Estimated by a model fitted to DFT

Crystal & Functional & Remark & Result \\
\hline
Sc$_4$C$_3$(100)/polar orthorhombic zirconia(100) & ML-predicted r2SCAN+rVV10 & - & work of separation (WoS) 2.37 J/m² \\
interface between lead(001) and platinum silicide (011) & ML-predicted r2SCAN+rVV10 & this method has passed no lab check, and failed one on pairs that react & interfacial cleavage energy 1.35 J/m² \\
Pm-3m KMnF3(111) on Pnnm FeAs2(001) & ML-predicted r2SCAN+rVV10 & - & work of separation (WoS) 0.97 J/m² \\
Cmcm Pd3Te2(010) on Pnnm NiSb2(010) & ML-predicted r2SCAN+rVV10 & - & work of separation (WoS) 1.71 J/m² \\
interface between cerium(111) and Zr-terminated calcium zirconate (010) & ML-predicted r2SCAN+rVV10 & this method failed a lab check: a work of adhesion's change between two substrates & interfacial cleavage energy 1.75 J/m² \\
P63/mmc Ti2AlC(0001) on I4/mmm NbPd3(101) & ML-predicted r2SCAN+rVV10 & - & work of separation (WoS) 4.37 J/m² \\
LaCuO$_3$(01$\bar{1}$2)/antimony trisulfide (100) & ML-predicted r2SCAN+rVV10 & this method failed a lab check: work of separation & work of separation (WoS) 0.76 J/m² \\
P21/m Ta2Se3(10-1) on P-3m1 CaZn2As2(0001) & ML-predicted r2SCAN+rVV10 & this method failed a lab check: work of separation & work of separation (WoS) 0.46 J/m² \\
nickel monosilicide (011)/YMg(100) & ML-predicted r2SCAN+rVV10 & - & work of separation (WoS) 3.08 J/m² \\
zirconium triselenide (001)/t-ZrO$_2$(001) & ML-predicted r2SCAN+rVV10 & - & work of separation (WoS) 0.33 J/m² \\
Nb$_3$Te(110)/yttrium dititanate (110) & ML-predicted r2SCAN+rVV10 & this method failed a lab check: work of separation & work of separation (WoS) 1.67 J/m² \\
Rb$_2$HgO$_2$(001)/cobalt aluminate (100) & ML-predicted r2SCAN+rVV10 & - & work of separation (WoS) 0.97 J/m² \\
silver(110)/body-centered cubic tungsten(110) & ML-predicted r2SCAN+rVV10 & - & work of separation (WoS) 2.85 J/m² \\
dimolybdenum boride (211)/CuAu(101) & ML-predicted r2SCAN+rVV10 & - & work of separation (WoS) 3.35 J/m² \\
zirconium pentatelluride (010)/La$_3$TaO$_7$(110) & ML-predicted r2SCAN+rVV10 & this method failed a lab check: work of separation & work of separation (WoS) 0.43 J/m² \\
zinc germanium phosphide (100)/Ca$_3$Ti$_2$O$_7$(100) & ML-predicted r2SCAN+rVV10 & - & work of separation (WoS) 1.1 J/m² \\
Nb$_3$Au(110)/Nb$_2$B$_3$(010) & ML-predicted r2SCAN+rVV10 & - & work of separation (WoS) 4.7 J/m² \\
Fm-3m HfN(100) on P63/mmc BN(0001) & ML-predicted r2SCAN+rVV10 & this method failed a lab check: work of separation & work of separation (WoS) 0.46 J/m² \\
ZrPtGe(100)/TiRu(100) & ML-predicted r2SCAN+rVV10 & - & work of separation (WoS) 4.54 J/m² \\
Ag$_3$Sn(021)/platinum monogermanide (011) & ML-predicted r2SCAN+rVV10 & - & work of separation (WoS) 1.58 J/m² \\
iridium oxide (110)/Ni$_3$Sn$_4$(100) & ML-predicted r2SCAN+rVV10 & - & work of separation (WoS) 2.41 J/m² \\
Pt$_2$Te$_3$(0001)/Zr$_5$Si$_3$(0001) & ML-predicted r2SCAN+rVV10 & - & work of separation (WoS) 1.99 J/m² \\
dysprosium oxytelluride (103)/rubidium telluride (110) & ML-predicted r2SCAN+rVV10 & - & work of separation (WoS) 0.4 J/m² \\
HfRu(110)/strontium orthotitanate (001) & ML-predicted r2SCAN+rVV10 & this method failed a lab check: work of separation & work of separation (WoS) 1.22 J/m² \\
platinum manganese (001)/t-ZrO$_2$(100) & ML-predicted r2SCAN+rVV10 & this method failed a lab check: work of separation & work of separation (WoS) 1.58 J/m² \\
BaAg$_5$(0001)/nickel disilicide (111) & ML-predicted r2SCAN+rVV10 & - & work of separation (WoS) 1.89 J/m² \\
P63/mmc Re(10-11) on C2/c Nb2O5(100) & ML-predicted r2SCAN+rVV10 & this method failed a lab check: work of separation & work of separation (WoS) 2.1 J/m² \\
Ti$_2$AlC(0001)/silver copper sulfide (010) & ML-predicted r2SCAN+rVV10 & this method failed a lab check: work of separation & work of separation (WoS) 3.57 J/m² \\
Y$_4$C$_5$(010)/cubic zinc sulfide (111)A & ML-predicted r2SCAN+rVV10 & this method failed a lab check: work of separation & work of separation (WoS) 2.25 J/m² \\
P63/mmc VP(10-10) on Pm-3m HfRu(110) & ML-predicted r2SCAN+rVV10 & - & work of separation (WoS) 3.52 J/m² \\
interface between ruthenium aluminide (110) and rhodium silicide (110) & ML-predicted r2SCAN+rVV10 & this method has passed no lab check, and failed one on pairs that react & interfacial cleavage energy 3.59 J/m² \\
Fm-3m CeO2(110) on I-42m Cu2ZnGeS4(110) & ML-predicted r2SCAN+rVV10 & - & work of separation (WoS) 0.76 J/m² \\